Surrogate-model predictions

| Crystal | Symmetry | System | Theory | Migration barrier [eV] |
|---|---|---|---|---|
| scandium oxide | Ia-3 | F diffusing interstitially, bixbyite, singly negative | ML-HSE06 | 1.65 |
| gallium arsenide | F-43m | vanadium diffusing interstitially, zinc-blende, singly positive | surrogate r2SCAN | 1.02 |
| zinc selenide | F-43m | diffusion of Zn-site P via Zn vacancies, zinc-blende, singly positive | estimated r2SCAN | 2.51 |
| yttrium oxyfluoride | R-3m | Be diffusing interstitially, rhombohedral, doubly positive | ML-predicted HSE06 | 0.94 |
| titanium dioxide | I4_1/amd | Si diffusing interstitially, anatase, doubly positive | ML-predicted HSE06 | 1.31 |
| Al2O3 | C2/m | W migration by the vacancy mechanism, θ-phase, on Al's site, paired with a vacancy of Al, charge 0 | ML-predicted HSE06 | 3.29 |
| indium phosphide | F-43m | Se diffusing interstitially, zinc-blende, singly positive | ML-predicted r2SCAN | 1.04 |
| aluminum arsenide | F-43m | Sb diffusing interstitially, zinc-blende, singly negative | ML-predicted HSE06 | 1.05 |
| germanium dioxide | P3_121 | Ag diffusing interstitially, α-quartz, net charge 0 | ML-r2SCAN | 0.19 |
| gallium phosphide | F-43m | Co diffusing interstitially, zinc-blende, net charge 0 | ML-HSE06 | 0.42 |
| Ge | Fd-3m | Si migration by the vacancy mechanism, diamond-cubic, on Ge's site, paired with a vacancy of Ge, charge -2 | ML-estimated r2SCAN | 1.27 |
| calcium fluoride | Fm-3m | Si diffusing interstitially, fluorite-type, net charge 0 | estimated HSE06 | 0.89 |
| zirconium silicate | I4_1/amd | Zn diffusing interstitially, zircon-type, net charge 0 | ML-predicted HSE06 | 0.38 |
| TiN | Fm-3m | Si migration by the vacancy mechanism, rock-salt, on N's site, paired with a vacancy of N | ML-estimated r2SCAN | 4.03 |
| lanthanum oxide | P-3m1 | Br diffusing interstitially, hexagonal, singly positive | ML-r2SCAN | 1.11 |
| ZnO | P63mc | vanadium migration by the interstitial mechanism, wurtzite, charge 0 | surrogate r2SCAN | 0.99 |
| silicon | Fd-3m | diffusion of Si-site Sn via Si vacancies, diamond-cubic, doubly positive | ML-estimated r2SCAN | 1.76 |
| WS2 | P63/mmc | Be migration by the interstitial mechanism, bulk 2H, charge +2 | ML-predicted r2SCAN | 0.65 |
| C | Fd-3m | Fe migration by the interstitial mechanism, diamond-cubic, charge +1 | ML-HSE06 | 0.99 |
| hafnium oxide | P2_1/c | diffusion of O-site N via O vacancies, monoclinic, singly positive | surrogate HSE06 | 2.32 |
| aluminum nitride | P6_3mc | Ti diffusing interstitially, wurtzite, triply positive | ML-predicted r2SCAN | 2.15 |
| cuprous oxide | Pn-3m | Ca diffusing interstitially, cuprite, doubly positive | ML-estimated HSE06 | 0.36 |
| gallium oxide | C2/m | diffusion of Ga-site Ta via Ga vacancies, β-phase, singly negative | estimated r2SCAN | 2.75 |
| yttrium oxide | Ia-3 | diffusion of Y-site P via Y vacancies, bixbyite, singly negative | ML-estimated r2SCAN | 3.05 |
| zirconia | P2_1/c | vanadium diffusing interstitially, monoclinic, singly positive | estimated r2SCAN | 2.57 |
| boron arsenide | F-43m | Cr diffusing interstitially, zinc-blende, triply positive | ML-estimated r2SCAN | 2.48 |
| CoSi2 | Fm-3m | Nb migration by the vacancy mechanism, fluorite-type, on Si's site, paired with a vacancy of Si | estimated r2SCAN | 2.11 |
| TaN | P-6m2 | Sb migration by the vacancy mechanism, WC-type, on N's site, paired with a vacancy of N | estimated r2SCAN | 5.45 |
| disilicon dinitride oxide | Cmc2_1 | B diffusing interstitially, orthorhombic, net charge 0 | surrogate r2SCAN | 1.82 |
| beryllium oxide | P6_3mc | diffusion of O-site Se via O vacancies, wurtzite, net charge 0 | ML-predicted r2SCAN | 5.1 |
| ZnTe | F-43m | Sc migration by the interstitial mechanism, zinc-blende, charge +3 | ML-predicted r2SCAN | 1.14 |
| cadmium telluride | F-43m | Br diffusing interstitially, zinc-blende, singly positive | ML-HSE06 | 0.63 |